Surrogate-model predictions

## Immm CsS(010) on Fm-3m KCl(100)
estimated r2SCAN+rVV10 results
ideal work of separation: 0.2 J m-2

## Pnma PtSi(100) on P-6m2 ZrTe(10-10)
estimated r2SCAN+rVV10 results
ideal work of separation: 0.8 J m-2

## tetragonal Mn₂Au(110)/tetragonal Sm₂O₂Te(102) stack
estimated r2SCAN+rVV10 results
remark: this method failed a lab check: work of separation
ideal work of separation: 1.2 J m-2

## Fm-3m Co2MnSi(111) on Fddd BaAu2P4(011)
estimated r2SCAN+rVV10 results
remark: this method failed a lab check: work of separation
ideal work of separation: 2.6 J m-2

## AgMg(110) on Sn-ended Zr2SnC(0001) (211 MAX structure)
estimated r2SCAN+rVV10 results
remark: this method has passed no lab check, and failed one on pairs that react
ideal work of separation: 2 J m-2

## tetragonal RuO₂(100)/orthorhombic Sc₂S₃(001) stack
estimated r2SCAN+rVV10 results
remark: this method failed a lab check: work of separation
ideal work of separation: 1 J m-2

## W(110) on WO3(001) (monoclinic tungsten trioxide structure)
estimated r2SCAN+rVV10 results
remark: this method failed a lab check: a work of adhesion's change between two substrates
ideal work of separation: 1.6 J m-2

## cubic CoAl(100)/tetragonal Pb₂ZrTiO₆(110) [perovskite (100)] stack
estimated r2SCAN+rVV10 results
remark: this method failed a lab check: work of separation
ideal work of separation: 3.8 J m-2

## tetragonal Ti₄O₅(001)/cubic ZrN(100) stack
estimated r2SCAN+rVV10 results
ideal work of separation: 2 J m-2

## hexagonal V₂AlC(101̄0)/orthorhombic Ba₂ZnBi₂(110) stack
estimated r2SCAN+rVV10 results
remark: this method failed a lab check: work of separation
ideal work of separation: 0.9 J m-2

## tetragonal Ti₅Se₄(100)/cubic Na₂O(111) stack
estimated r2SCAN+rVV10 results
remark: this method failed a lab check: work of separation
ideal work of separation: 0.2 J m-2

## cubic Ir₂P(111)/rhombohedral KLaTe₂(101̄4) stack
estimated r2SCAN+rVV10 results
remark: this method failed a lab check: work of separation
ideal work of separation: 1.3 J m-2

## tetragonal WB(001)/cubic AgBr(100) stack
estimated r2SCAN+rVV10 results
remark: this method failed a lab check: work of separation
ideal work of separation: 1.1 J m-2

## tetragonal Zr₅Te₄(110)/hexagonal CaP(101̄0) stack
estimated r2SCAN+rVV10 results
remark: this method failed a lab check: work of separation
ideal work of separation: 1.6 J m-2

## I4/mcm W2B(001) on R-3m NaInS2(10-14)
estimated r2SCAN+rVV10 results
remark: this method failed a lab check: work of separation
ideal work of separation: 2.3 J m-2

## cubic NbIr₃(110)/cubic ScF₃(110) stack
estimated r2SCAN+rVV10 results
remark: this method failed a lab check: work of separation
ideal work of separation: 1.4 J m-2

## cubic YH₂(110)/cubic Co(100) stack
estimated r2SCAN+rVV10 results
ideal work of separation: 2.1 J m-2

## tetragonal Mo₂B(101)/cubic Ar(111) stack
estimated r2SCAN+rVV10 results
remark: this method failed a lab check: work of separation
ideal work of separation: 0.2 J m-2

## orthorhombic BaBr₂(100)/cubic Ge(111) stack
estimated r2SCAN+rVV10 results
ideal work of separation: 0.6 J m-2

## cubic NbN(100)/orthorhombic Cu₂CdSiS₄(010) stack
estimated r2SCAN+rVV10 results
remark: this method failed a lab check: work of separation
ideal work of separation: 0.9 J m-2

## P-6m2 WC(10-10) on Ibam SiSe2(110)
estimated r2SCAN+rVV10 results
remark: this method failed a lab check: work of separation
ideal work of separation: 0.4 J m-2

## P41212 SiO2(001) on P21/m TiS3(001)
estimated r2SCAN+rVV10 results
ideal work of separation: 0.4 J m-2

## P6/mmm AlB2(10-12) on F-43m InSb(110)
estimated r2SCAN+rVV10 results
remark: this method failed a lab check: work of separation
ideal work of separation: 1 J m-2

## cubic TlBr(110)/orthorhombic GdScO₃(001) stack
estimated r2SCAN+rVV10 results
ideal work of separation: 1 J m-2